Values estimated by a neural network for known or invented materials (not simulated directly).

[ML-r2SCAN+U shifted to the HSE06 gap] Mg7Fe2O9 (Fm-3m): predicted absorption onset relative to the band gap = 0.909 eV
[ML-r²SCAN] tetragonal Pb8Cr (I4/mmm, tetragonal): site magnetic moment (max.) = 3.83 μ_B
[ML-r²SCAN] monoclinic RhPdCrV11Zr6 (Pm, monoclinic): ε2 at 2 eV excluding the intraband (Drude) term = 27.7
[ML-r²SCAN] K2CrS2Cl (P-3m1): elastic constant C33 = 68 GPa
[ML-r2SCAN+U and HSE06] triclinic Zn2Bi6Te2Pd9S18 (P-1, triclinic): total intensity of the IR-active modes = 6833 km/mol
[ML-r²SCAN] orthorhombic Si5Ru6Al (Immm, orthorhombic): αs (opaque sample) = 49.3 %
[ML-r²SCAN] tetragonal Au4La3Sr (P4/mmm, tetragonal): ε1 at 633 nm = -6.8
[ML-r²SCAN] cubic Mg2Si2Sb (Fd-3m, cubic): volume = 22.1 Å3/atom